# Predictions of a model fitted to DFT

* amorphous Zn43In21Ge20Ti16 oxide: ML-r²SCAN (remark: a learned potential made the glass) static dielectric constant 14.6
* amorphous Si50Mo33B17 oxynitride with 18% N: ML-r²SCAN (remark: a learned potential made the glass) static dielectric constant 7.23